Neural-network predictions for possibly hypothetical materials (not simulated directly):

Crystal  Space group  System  Method  Result
Be7Hg3Te9Se  No. 160  temperature: 300  ML-r2SCAN+rVV10  κL (avg., isotopically pure, 300 K, r2SCAN-BTE) 3.04 W m⁻¹ K⁻¹
Ba4SiP4  No. 218  T = 300 K  ML-r2SCAN+rVV10  monoisotopic lattice thermal conductivity 2.22 W m⁻¹ K⁻¹